Surrogate-model predictions

ML-predicted DFT-HSE06 gives substitutional Zr on the Hf site next to substitutional Te on the O site in HfO2 (Pca21) an E_bind (isolated defects minus complex) for E_F at the CBM of -1.09 eV.